* Pr3Cr2Si6Ge6W(11-20) in R3m: ML-r²SCAN work function 4.1 eV